Rough figures, taken from calculations and perturbed at random

Within approximate HSE06, the H_{i}–V_{O} center in monoclinic ZrO2 (remark: the atom fills the vacancy) is found to have an E_bind (energy cost of separating the pair) for neutral pair from neutral constituents of 2.61 eV.

Within approximate HSE06, the Li_{i}–N_{As} center in GaAs (remark: the host may rearrange around N_As–Li_i(-1)) is found to have a (1−/1+) defect level above the top of the valence band of 1.33 eV.

The Si_{Al}–Mg_{Al} center in θ-Al2O3 was studied in approximate HSE06, where its E_bind (energy cost of separating the pair) for Mg_{Al}¹⁻ + Si_{Al}¹⁺ -> (Mg_{Al}–Si_{Al})⁰ equals 1.21 eV.

Within approximate HSE06, nitrogen interstitial migration in Ge (charge state -1) (remark: At the lowest form or the saddle a carrier is only weakly bound, and spreads over much of the supercell) is found to have a barrier to long-range migration in three dimensions of 0.88 eV.

Within approximate HSE06, the Li_{i}–Ag_{Zn} center in ZnO is found to have an E_bind (energy cost of separating the pair) for Ag_{Zn}⁰ + Li_{i}¹⁺ -> (Ag_{Zn}–Li_{i})¹⁺ of 0.02 eV.

Within approximate HSE06, In on Si's site next to interstitial Cr in diamond cubic Si (Fd-3m) is found to have an E_bind (energy cost of separating the pair) for neutral pair from neutral constituents of 1.32 eV.

Within approximate HSE06, the Cu_{i}–Al_{Hf} center in monoclinic HfO2 (P2_1/c) is found to have a (2+/3+) defect level above the top of the valence band of -0.12 eV.

A vacancy of C next to interstitial H in 3C-SiC (F-43m) was studied in approximate HSE06, where its (0/1+) defect level above the top of the valence band equals 1.92 eV.

Hf migration by the interstitial mechanism in ZnTe (F-43m) (zinc-blende, charge +1, unpaired electrons: 3) was studied in approximate r2SCAN (remark: The search reached its limit of time before it had tried every likely hop, so a lower path is likelier than usual; If the spin changes on the way, to 1 unpaired electrons, the barrier in r2SCAN could be as low as 0.99 eV), where its barrier to long-range migration in three dimensions equals 1.69 eV.

The O_{N}–O_{N} center in BN (F-43m) was studied in approximate HSE06, where its E_bind (energy cost of separating the pair) for O_{N}¹⁻ + O_{N}¹⁺ -> (O_{N}–O_{N})⁰ equals 2.14 eV.

Within approximate HSE06, the V_{Zn}–V_{Zn} center in zinc blende ZnS (remark: v_Zn–v_Zn(-4) is lower with its parts further apart; v_Zn–v_Zn(-4) may not be converged; v_Zn–v_Zn can rearrange into a lower defect) is found to have a (4−/3−) defect level below the bottom of the conduction band of 0.87 eV.

Nitrogen interstitial migration in HfZrO4 (Pc) (ordered ferroelectric, charge state -3) was studied in approximate HSE06, where its migration barrier along [1 0 0] equals 1.32 eV.

Ru migration by the interstitial mechanism in CdTe (F-43m) (zinc-blende, charge +2, unpaired electrons: 4) was studied in approximate r2SCAN (remark: The search reached its limit of time before it had tried every likely hop, so a lower path is likelier than usual), where its barrier to long-range migration in three dimensions equals 0.21 eV.

The Cl_{O}–Cl_{O} center in Cu2O (Pn-3m) was studied in approximate HSE06, where its E_bind (energy cost of separating the pair) for Cl_{O}⁰ + Cl_{O}¹⁺ -> (Cl_{O}–Cl_{O})¹⁺ equals 0.86 eV.

Molybdenum interstitial migration in SnO (P4/nmm) (tetragonal, charge state +2, unpaired electrons: 2) was studied in approximate r2SCAN (remark: The search reached its limit of time before it had tried every likely hop, so a lower path is likelier than usual), where its migration barrier in the (0 0 1) plane equals 1.71 eV.

Within approximate HSE06, Ti on Ga's site next to Zn on Ga's site in β-Ga2O3 (C2/m) is found to have an E_bind (energy cost of separating the pair) for n-type limit, EF = Ec of 0.23 eV.